| compound | symmetry | functional | bulk elastic modulus [GPa] |
|---|---|---|---|
| Ag2SbNbO6 | C2/m | ML-r2SCAN | 143 |
| MnV3O | P4/mmm | ML-PBEsol | 248 |
| MnFe2Ru3 | P-3m1 | ML-r²SCAN+rVV10 | 234 |
| NiGeI4 | P2/m | ML-r²SCAN+rVV10 | 20 |
| LiY15Hf9As20 | C2 | ML-r2SCAN | 97 |
| K2AuGa | P4/nmm | ML-r²SCAN+rVV10 | 12 |
| Sr2YO3 | Immm | ML-r2SCAN | 112 |
| BiAsS3 | Pnma | ML-r2SCAN | 23 |
| PrHfPt | P4/nmm | ML-r2SCAN | 100 |
| NaCu2B2 | I4/mmm | ML-r²SCAN+rVV10 | 77 |
| Ca7Al7Zn7Ag2Pt | I4/mmm | ML-r2SCAN | 58 |
| SrNb4O8 | Cm | ML-r2SCAN | 173 |
| NiSe2 | P63/mmc | ML-r2SCAN | 44 |
| Cu3FeRh4O9 | P-6m2 | ML-r²SCAN+U | 191 |
| LuHf2N3 | C2/m | ML-r2SCAN | 254 |
| Ba2Pd4Ga3Sn | P-4m2 | ML-r2SCAN | 74 |
| Y8CAs3Se3 | R-3m | ML-r²SCAN+rVV10 | 80 |
| In4SiTe4 | I-43m | ML-r²SCAN+rVV10 | 27 |
| Ba2MgS3 | Immm | ML-r²SCAN+rVV10 | 50 |
| La6YMg5 | Cmmm | ML-r2SCAN | 33 |
| Sc2TiIr5Ge2 | P4/mbm | ML-r²SCAN+rVV10 | 214 |
| Zr2Pd5Au5 | C2/m | ML-r2SCAN | 172 |
| FePdCl6 | C2/c | ML-r²SCAN+U+rVV10 | 22 |
| Rb2AgTaO4 | P4/mmm | ML-r2SCAN | 70 |